Output of a DFT surrogate for possibly hypothetical materials (not first-principles results):

Q: What does ML-DFT (r2SCAN) give for KMgAs(001) surface (P4/nmm, tetragonal) (from the bulk band edges)?
A: The ionization potential (IP) is 2.13 eV.

Q: What does ML-r2SCAN+rVV10 give for Bi₄In₂S₉(112̄0) surface (P3̄c1, trigonal) (from the bulk band edges)?
A: The ionization potential (IP) is 5.43 eV.

Task: estimate the ML-DFT (r2SCAN) result for the (101) surface of YPO4 (I41/amd) (from the bulk band edges).
Answer: ionization potential (IP) 5.59 eV

Task: estimate the ML-r2SCAN+U result for CrTiF₆(105) surface (I4/mmm, tetragonal) (from the bulk band edges).
Answer: ionization potential (IP) 5.49 eV

Task: estimate the ML-hybrid DFT (HSE06) result for the (001) surface of MgB2C2 (Pnma) (from the bulk band edges).
Answer: ionization potential (IP) 4.18 eV

Q: What does ML-hybrid DFT (HSE06) give for YGaN₂(001) surface (P1̄, triclinic) (from the bulk band edges)?
A: The ionization potential (IP) is 4.83 eV.

Task: estimate the ML-r2SCAN+rVV10 result for Cs₅RbAlSb₆As₂(010) surface (Ibam, orthorhombic) (from the bulk band edges).
Answer: ionization potential (IP) 2.66 eV

Task: estimate the ML-hybrid DFT (HSE06) result for LaSe₂(010) surface (Cc, monoclinic) (from the bulk band edges).
Answer: ionization potential (IP) 4.83 eV

Task: estimate the ML-DFT (r2SCAN) result for KHF₂(101) surface (I4/mcm, tetragonal) (from the bulk band edges).
Answer: ionization potential (IP) 8.00 eV

Q: What does ML-DFT (r2SCAN) give for LaErSb₂O₈(010) surface (Pca2₁, orthorhombic) (from the bulk band edges) (remark: 4f levels left out)?
A: The ionization potential (IP) is 7.56 eV.

Task: estimate the ML-DFT (r2SCAN) result for PbMg₂ZrO₆(0001) surface (R3, rhombohedral) (from the bulk band edges).
Answer: ionization potential (IP) 6.41 eV

Q: What does ML-DFT (r2SCAN) give for the (02-21) surface of Sc2Ta3AlPt3O18 (P3) (from the bulk band edges)?
A: The ionization potential (IP) is 6.97 eV.

Q: What does ML-DFT (r2SCAN) give for ordered Mg₀.₅Hg₀.₅Sb(100) surface (P2₁/c, monoclinic) (from the bulk band edges)?
A: The ionization potential (IP) is 4.68 eV.

Q: What does ML-DFT (r2SCAN) give for the (001) surface of CaY2O4 (Pnma) (from the bulk band edges)?
A: The ionization potential (IP) is 6.06 eV.

Task: estimate the ML-hybrid DFT (HSE06) result for ZrO₂(021) surface (Pbca, orthorhombic) (from the bulk band edges).
Answer: ionization potential (IP) 7.88 eV

Task: estimate the ML-DFT (r2SCAN) result for MgGeN₂(110) surface (Pna2₁, orthorhombic) (from the bulk band edges).
Answer: ionization potential (IP) 5.67 eV